Task: estimate the ML model of a dielectric-dependent hybrid + spin-orbit coupling result for the PbSnO3–CaHfO3 heterointerface, strained to K0.5Ag0.5NbO3 (001) (remark: this method failed a lab check).
Answer: conduction-band offset (second layer minus the first layer) 2.8 eV

Q: What does an ML model of a dielectric-dependent hybrid + spin-orbit coupling give for the β-Al0.5In0.25Ga1.25O3–β-(Al0.75Ga0.25)2O3 heterointerface, strained to β-AlGaO3 (001) (remark: this method failed a lab check)?
A: The conduction-band offset (second layer minus the first layer) is 1.2 eV.

Task: estimate the ML model of a dielectric-dependent hybrid + spin-orbit coupling result for the LaAl0.75Sc0.25O3–K0.5Ag0.5Nb0.75Sb0.25O3 heterointerface, strained to Sr0.5Pb0.5Zr0.25Sn0.75O3 (001) (remark: this method failed a lab check).
Answer: conduction-band offset (second layer minus the first layer) -2.8 eV

Task: estimate the ML model of a dielectric-dependent hybrid + spin-orbit coupling result for the BaTiO3–BaSn0.5Ge0.5O3 heterointerface, strained to KTaO3 (001) (remark: this method failed a lab check).
Answer: conduction-band offset (second layer minus the first layer) -1.6 eV

Task: estimate the ML model of a dielectric-dependent hybrid + spin-orbit coupling result for the Ba0.5Pb0.5Zr0.5Ge0.5O3–Ba0.5Ca0.5ZrO3 heterointerface, strained to NdScO3 (001) (remark: this method failed a lab check).
Answer: conduction-band offset (second layer minus the first layer) 0.3 eV

Q: What does an ML model of a dielectric-dependent hybrid + spin-orbit coupling give for the β-(Al0.75Ga0.25)2O3–β-Al0.5In0.25Ga1.25O3 heterointerface, strained to β-Al0.5In0.5GaO3 (010) (remark: this method failed a lab check)?
A: The conduction-band offset (second layer minus the first layer) is -1.1 eV.

Q: What does an ML model of a dielectric-dependent hybrid + spin-orbit coupling give for the PbTiO3–SrGeO3 heterointerface, strained to BiSc0.75In0.25O3 (001) (remark: this method failed a lab check)?
A: The conduction-band offset (second layer minus the first layer) is -1.3 eV.

Task: estimate the ML model of a dielectric-dependent hybrid + spin-orbit coupling result for the SrSnO3–BaZrO3 heterointerface, strained to BaTiO3 (001) (remark: this method failed a lab check).
Answer: conduction-band offset (second layer minus the first layer) 1.1 eV

Task: estimate the ML model of a dielectric-dependent hybrid + spin-orbit coupling result for the β-AlGaO3–β-Al0.5In0.5GaO3 heterointerface, strained to β-Al0.25In0.5Ga1.25O3 (010) (remark: this method failed a lab check).
Answer: conduction-band offset (second layer minus the first layer) -1.0 eV

Task: estimate the ML model of a dielectric-dependent hybrid + spin-orbit coupling result for BaHf0.75Ge0.25O3/LaGaO3 on SrTiO3(001) (remark: this method failed a lab check).
Answer: conduction-band offset (second layer minus the first layer) 0.0 eV

Q: What does an ML model of a dielectric-dependent hybrid + spin-orbit coupling give for the β-Al0.5In0.5GaO3–β-Al0.75In0.25GaO3 heterointerface, strained to β-Ga2O3 (001) (remark: this method failed a lab check)?
A: The conduction-band offset (second layer minus the first layer) is 0.5 eV.

Task: estimate the ML model of a dielectric-dependent hybrid + spin-orbit coupling result for the Ca0.5Pb0.5HfO3–SrHfO3 heterointerface, strained to K0.5Ag0.5SbO3 (001) (remark: this method failed a lab check).
Answer: conduction-band offset (second layer minus the first layer) 0.5 eV

Task: estimate the ML model of a dielectric-dependent hybrid + spin-orbit coupling result for the NaTaO3–LaScO3 heterointerface, strained to Ba0.5Ca0.5TiO3 (001) (remark: this method failed a lab check).
Answer: conduction-band offset (second layer minus the first layer) 2.2 eV

Q: What does an ML model of a dielectric-dependent hybrid + spin-orbit coupling give for BiScO3/SrZr0.75Hf0.25O3 on BiAl0.5Lu0.5O3(001) (remark: this method failed a lab check)?
A: The conduction-band offset (second layer minus the first layer) is 1.1 eV.

Task: estimate the ML model of a dielectric-dependent hybrid + spin-orbit coupling result for the β-Al0.75In0.5Ga0.75O3–β-(Al0.125Ga0.875)2O3 heterointerface, strained to β-Al0.75In0.25GaO3 (001) (remark: this method failed a lab check).
Answer: conduction-band offset (second layer minus the first layer) 0.1 eV

Task: estimate the ML model of a dielectric-dependent hybrid + spin-orbit coupling result for the K0.5Ag0.5TaO3–SrZr0.25Ti0.75O3 heterointerface, strained to KTa0.5Nb0.5O3 (001) (remark: this method failed a lab check).
Answer: conduction-band offset (second layer minus the first layer) 0.0 eV

Task: estimate the ML model of a dielectric-dependent hybrid + spin-orbit coupling result for β-Al1.5In0.25Ga0.25O3/β-Al0.75In0.5Ga0.75O3 on β-Al0.5In0.25Ga1.25O3(001) (remark: this method failed a lab check).
Answer: conduction-band offset (second layer minus the first layer) -0.8 eV

Task: estimate the ML model of a dielectric-dependent hybrid + spin-orbit coupling result for the LaAl0.25Lu0.75O3–BaZrO3 heterointerface, strained to SrZr0.75Sn0.25O3 (001) (remark: this method failed a lab check).
Answer: conduction-band offset (second layer minus the first layer) -1.9 eV

Task: estimate the ML model of a dielectric-dependent hybrid + spin-orbit coupling result for the CaHfO3–SrSnO3 heterointerface, strained to SrTiO3 (001) (remark: this method failed a lab check).
Answer: conduction-band offset (second layer minus the first layer) -2.5 eV

Task: estimate the ML model of a dielectric-dependent hybrid + spin-orbit coupling result for the KNb0.5Sb0.5O3–La0.5Bi0.5AlO3 heterointerface, strained to KTaO3 (001) (remark: this method failed a lab check).
Answer: conduction-band offset (second layer minus the first layer) 0.3 eV

Q: What does an ML model of a dielectric-dependent hybrid + spin-orbit coupling give for the KTa0.25Sb0.75O3–K0.5Ag0.5TaO3 heterointerface, strained to LaGaO3 (001) (remark: this method failed a lab check)?
A: The conduction-band offset (second layer minus the first layer) is 0.7 eV.

Q: What does an ML model of a dielectric-dependent hybrid + spin-orbit coupling give for the β-AlGaO3–β-Al0.5In0.25Ga1.25O3 heterointerface, strained to β-Al0.75In0.5Ga0.75O3 (−201) (remark: this method failed a lab check)?
A: The conduction-band offset (second layer minus the first layer) is -0.5 eV.

Task: estimate the ML model of a dielectric-dependent hybrid + spin-orbit coupling result for the NaSbO3–Y0.5Bi0.5Al0.25Sc0.75O3 heterointerface, strained to SrTiO3 (001) (remark: this method failed a lab check).
Answer: conduction-band offset (second layer minus the first layer) 2.5 eV

Q: What does an ML model of a dielectric-dependent hybrid + spin-orbit coupling give for the LaInO3–LaSc0.5Y0.5O3 heterointerface, strained to LaScO3 (001) (remark: this method failed a lab check)?
A: The conduction-band offset (second layer minus the first layer) is 1.5 eV.